{"formula": "Ni (110) [Fm-3m]/ZnF2 (100) [P42/mnm] interface", "xc": "ML-r2SCAN+rVV10", "remark": "this method failed a lab check", "work per unit area to separate the interface into two free surfaces [J/m^2]": 1.11}
{"formula": "KxNa1−xTaO3 (x = 0.5)/AgNbO3 heterojunction, coherently strained to (001)-oriented LaAl0.5Ga0.5O3", "xc": "an ML model of a dielectric-dependent hybrid with spin–orbit coupling", "remark": "this method failed a lab check", "valence band offset (first layer relative to the second layer) [eV]": -1.28}